amorphous S35Sb32Sc33 | ML-r²SCAN+rVV10 (remark: a learned potential made the glass) | E_form: -1.08 eV per atom
amorphous Ga33Ge37Te30 | ML-r²SCAN+rVV10 (remark: a learned potential made the glass) | E_form: -0.06 eV per atom